Estimated by a model fitted to DFT

## I4/mmm TiAl3(101) on Im-3m Li(110)
ML-estimated r²SCAN+rVV10 results
W_sep: 1.99 J m-2

## hexagonal Ni3N(11-21) grown on rhombohedral CaMgC2O6(21-34)
ML-estimated r²SCAN+rVV10 results
remark: this method failed a lab check: work of separation
W_sep: 0.87 J m-2

## fluorite-structured BaF2(110) with a Ba(110) overlayer
ML-estimated r²SCAN+rVV10 results
remark: this method failed a lab check: a work of adhesion's change between two substrates
W_sep: 0.52 J m-2

## Al-terminated 211 MAX-structured V2AlC(0001) with a Pt(001) overlayer
ML-estimated r²SCAN+rVV10 results
remark: this method has passed no lab check, and failed one on pairs that react
W_sep: 5.44 J m-2

## cubic TmMg(110) grown on cubic NdSb(100)
ML-estimated r²SCAN+rVV10 results
W_sep: 1.49 J m-2

## wurtzite-structured ZnO(10−10) with a Co(0001) overlayer
ML-estimated r²SCAN+rVV10 results
remark: this method failed a lab check: a work of adhesion's change between two substrates
W_sep: 1.76 J m-2

## Fd-3m CoCr2O4(111) on Fm-3m SrF2(110)
ML-estimated r²SCAN+rVV10 results
W_sep: 1.06 J m-2

## cubic ErMg(111) grown on cubic V3Si(110)
ML-estimated r²SCAN+rVV10 results
W_sep: 3.26 J m-2